Surrogate-model predictions

formula & space group & case & functional & remark & result \\
\hline
α-aluminum oxide & R$\bar{3}$c, no. 167 & N–P complex (N$_\text{O}$–P$_\text{Al}$) & ML-estimated HSE06 & shallow levels aren't counted & (2+/+) defect level above the top of the valence band 1 eV \\
aluminum nitride (AlN) & - & Al-site vacancy next to a vanadium interstitial defect & estimated HSE06 & shallow levels aren't counted & (2+/+) defect level above the top of the valence band 1.67 eV \\
4H-silicon carbide & P6$_{3}$mc, no. 186 & Ga–Co complex (Ga$_\text{Si}$–Co$_\text{i}$) & surrogate HSE06 & shallow levels aren't counted & acceptor ionization energy (0/−) 3.02 eV \\
monoclinic hafnia & P2$_{1}$/c, no. 14 & Be–Co complex (Be$_\text{i}$–Co$_\text{i}$) & ML-predicted HSE06 & shallow levels aren't counted & (5+/4+) defect level above the top of the valence band 1.06 eV \\
gallium nitride (GaN) & - & Ga–N complex (Ga$_\text{i}$–N$_\text{i}$) & ML-estimated HSE06 & shallow levels aren't counted & (3+/2+) defect level above the top of the valence band 0.34 eV \\
monoclinic zirconium dioxide & P2$_{1}$/c, no. 14 & Sr–O complex (Sr$_\text{Zr}$–O$_\text{i}$) & surrogate HSE06 & shallow levels aren't counted & (2−/4−) defect level above the top of the valence band 2.86 eV \\
alpha-quartz silica & P3$_{2}$21, no. 154 & As–Na complex (As$_\text{O}$–Na$_\text{i}$) & ML-predicted HSE06 & shallow levels aren't counted & (+/0) defect level above the top of the valence band 2.84 eV \\
hafnium silicate (HfSiO$_{4}$) & I4$_{1}$/amd, no. 141 & Al–Si complex (Al$_\text{Hf}$–Si$_\text{Hf}$) & estimated HSE06 & shallow levels aren't counted & (−/2−) defect level above the top of the valence band 5.48 eV \\
HfZrO4 & Pc & Al on Zr's site next to B on Zr's site, an ordered alloy & estimated HSE06 & shallow levels aren't counted & (2−/4−) defect level above the top of the valence band 5.43 eV \\